Rough figures, taken from calculations and perturbed at random

Calculations on a complex of Mg at a Hf site and N replacing an O atom in monoclinic HfO2 with approximate HSE06 yield a transition level for 0/-3 relative to the VBM of 2.57 eV.